Estimates from a network trained on simulations for materials that may not exist (not simulated directly).

ML-r2SCAN+rVV10 gives Y₃Sb₂P [#12] a mean linear thermal expansion at 300 K of 10.1 ppm/K.
ML-r2SCAN meta-GGA predicts that the SnSb₆Te(112̄3) surface [#160] has a surface energy of 0.31 J/m².
ML-r2SCAN+rVV10 gives the Hf₃BN₅(112̄0) surface [#167] a surface energy of 1.62 J/m².
ML-r2SCAN meta-GGA gives BaAg₂S₂ [#164] a mean lattice thermal conductivity with one isotope of each element at 300 K by the Boltzmann equation in r2SCAN of 0.81 W/(m K).
ML-r2SCAN meta-GGA predicts that the NiTi₈O₁₈(010) surface [#12] (from the bulk band edges) has an ionization potential of 7.28 eV.
ML-r2SCAN+rVV10 with HSE06 band edges gives P63/mcm Hf5Si3(10-11) on Pnma Sb2Se3(100) (remark: this method failed a lab check) an electron barrier of 0.53 eV.
ML-r2SCAN meta-GGA gives Y₅TiCr₅Si₇Bi₃ [#147] an estimated band gap of 0.00 eV.
ML-r2SCAN and HSE06 gives Mg₂Cu(AsO₄)₂ [#12] a static permittivity of 6.9.
ML-r2SCAN meta-GGA predicts that CuGa5S8 [Pna21] has a bulk modulus of 48.5 GPa.
ML-r2SCAN with hybrid band edges gives the a-Ge₀.₇Ti₀.₃O₁.₂₂N₀.₅₂/GaN interface (remark: a learned potential made the glass; this method failed a lab check) an electron barrier of 0.91 eV.
ML-r2SCAN meta-GGA gives Au₂Al₂SeS₃ [#5] a mean electron mass of 0.39 electron masses.
ML-HSE06 hybrid DFT gives antisite P on the Au sublattice in AsPAu₂S₆ [#166] (remark: further charges may be stable) a transition level above valence band (+1/0) of 0.51 eV.
ML-r2SCAN+rVV10 gives GaScGeSiAs₂ [#186] a shear modulus of 50 GPa.
ML-r2SCAN+rVV10 with HSE06 band edges gives a film of monoclinic Te₂O₅ (001) on cubic Cu₃TaS₄ (110), fit 2 a valence offset (film less substrate) of -2.37 eV.
ML-HSE06 hybrid DFT gives Gd₃Hg₂IrO₈ [#142] an estimated band gap of 0.98 eV.
ML-r2SCANh predicts that Bi₂Ti₃S₉ [#11] (remark: without LO-TO splitting) has a top optical phonon of 411 cm⁻¹.
ML-HSE06 hybrid DFT predicts that CsRbGd₂Te₂Se₂ [#160] has an estimated band gap of 1.99 eV.
ML-r2SCAN meta-GGA predicts that the MoPbGe(011) surface [#22] has a work function of 4.20 eV.
ML-r2SCAN with hybrid band edges predicts that the a-Sc₂O₃/Ge interface (remark: a learned potential made the glass; this method failed a lab check) has an electron barrier of 2.59 eV.
ML-r2SCAN+rVV10 gives monolayer PdS2 on PdBi2 a unrelaxed work of separation of 0.39 J/m².
ML-r2SCAN meta-GGA gives In solute in Ta at 700 K a free energy of segregation to grain boundaries of -0.35 eV.
ML-r2SCAN with HSE06 band edges gives antisite Gd on the Te sublattice in KGdThTe₆ [#44] (remark: further charges may be stable) a transition level above valence band (+1/0) of 0.80 eV.
ML-r2SCAN meta-GGA gives TiZn₇Rh₂N₈ [#147] a bulk modulus of 170 GPa.
ML-r2SCAN+rVV10 with HSE06 band edges gives the orthorhombic NiSi (001)/orthorhombic FeP₂ (010) interface (remark: this method failed a lab check) an electron barrier of 0.36 eV.